These calculated values have been blurred a little, so none is exact

Crystal; Space group; Case; Theory; Remark; Result
baddeleyite-type HfO2; -; (N_i + S_O) complex; approximate hybrid DFT (HSE06); "S_O–N_i(+1) can rearrange into a lower defect; S_O–N_i(-1) can rearrange into a lower defect; S_O–N_i can rearrange into a lower defect; a level of S_O–N_i may be missing"; transition level ε(1+/1−) measured from the VBM 2.56 eV
alpha-quartz SiO2; P3_221; (P_Si + Mg_Si) complex; approximate hybrid DFT (HSE06); "the host may rearrange around Mg_Si–P_Si(-3); Mg_Si–P_Si(-3) may not be converged"; transition level ε(1−/3−) measured from the VBM 7.83 eV
theta-Al2O3; -; (N_O + Mg_Al) complex; approximate hybrid DFT (HSE06); -; transition level ε(2+/1+) measured from the VBM 0.37 eV
monoclinic ZrO2; P21/c; N on O's site next to interstitial H; approximate hybrid DFT (HSE06); -; transition level ε(0/2−) measured from the VBM 4.31 eV
AlN; -; (C_N + Be_Al) complex; approximate hybrid DFT (HSE06); Be_Al–C_N(+4) may not be converged; transition level ε(4+/0) measured from the VBM 1.68 eV
bixbyite Y2O3; -; (V_O + V_O) complex; approximate hybrid DFT (HSE06); -; acceptor ionization energy (0/1−) 5.37 eV
4H-SiC; P63mc; Si on C's site next to interstitial O; approximate hybrid DFT (HSE06); -; transition level ε(2+/0) measured from the VBM 1.14 eV